Within an ML model of a dielectric-dependent hybrid with spin–orbit coupling, the β-Al0.5Ga1.5O3/β-Al1.25In0.25Ga0.5O3 heterojunction (substrate: β-AlGaO3(001)) (remark: this method failed a lab check) is found to have a barrier height for electrons going from β-Al0.5Ga1.5O3 to β-Al1.25In0.25Ga0.5O3 of 0.23 eV.
the LaScO3/SrHfO3 heterojunction (substrate: LaInO3(001)) was studied in an ML model of a dielectric-dependent hybrid with spin–orbit coupling (remark: this method failed a lab check), where its barrier height for electrons going from LaScO3 to SrHfO3 equals -0.22 eV.
Within an ML model of a dielectric-dependent hybrid with spin–orbit coupling, the YInO3/BaTiO3 heterojunction (substrate: NaTa0.5Sb0.5O3(001)) (remark: this method failed a lab check) is found to have a barrier height for electrons going from YInO3 to BaTiO3 of -1.71 eV.
Within an ML model of a dielectric-dependent hybrid with spin–orbit coupling, β-AlGaO3/β-AlIn0.25Ga0.75O3 on β-Al0.25In0.25Ga1.5O3(010) (remark: this method failed a lab check) is found to have a barrier height for electrons going from β-AlGaO3 to β-AlIn0.25Ga0.75O3 of -0.43 eV.